Machine-learning estimates, not calculations

At the ML-r2SCAN+rVV10 level, orthorhombic InS(100)/orthorhombic BaTiO3(010) shows an ideal work of separation of 0.6 J m-2.